Predictions of a model fitted to DFT for materials that may not exist.

Task: estimate the ML-r2SCAN+rVV10 result for Pbcn CaB2O4(001) on Ia-3d Y3Al5O12(100), fit 3 (remark: this method failed a lab check).
Answer: ideal work of separation 1.21 J m-2

Task: estimate the ML-r2SCAN+rVV10 result for Fd-3m MgAl2O4(100) on Ia-3 Y2O3(110) (remark: this method failed a lab check).
Answer: ideal work of separation 2.65 J m-2

Task: estimate the ML-r2SCAN+rVV10 result for a film of fcc Au(100) on tetragonal AlInP₂(100) [zincblende (110)] (remark: this method failed a lab check).
Answer: ideal work of separation 1.66 J m-2

Task: estimate the ML-r2SCAN+rVV10 result for a film of fcc Cu(110) on tetragonal Ba₃SiO₅(110), fit 2 (remark: this method failed a lab check).
Answer: ideal work of separation 1.24 J m-2

Task: estimate the ML-r2SCAN+rVV10 result for a film of hexagonal Re(101̄1) on monoclinic As₂Te₃(001) (remark: this method failed a lab check).
Answer: ideal work of separation 2.99 J m-2

Q: What does ML-r2SCAN+rVV10 give for a film of η′-Cu₆Sn₅(100) on monoclinic BiVO₄(010) (remark: this method failed a lab check)?
A: The ideal work of separation is 0.74 J m-2.

Q: What does ML-r2SCAN+rVV10 give for a film of cubic Ti₂C(111) on rhombohedral RbSmSe₂(0001) (remark: this method failed a lab check)?
A: The ideal work of separation is 0.29 J m-2.

Q: What does ML-r2SCAN+rVV10 give for I41/a BaAu2O4(110) on Pm-3m CuAu3(110) (remark: this method failed a lab check)?
A: The ideal work of separation is 2.28 J m-2.